ML-r2SCAN+rVV10 with HSE06 band edges predicts that R-3c LaAlO3(11-20) on F-43m InSb(110) has a VBM of LaAlO₃ relative to InSb of -3.34 eV.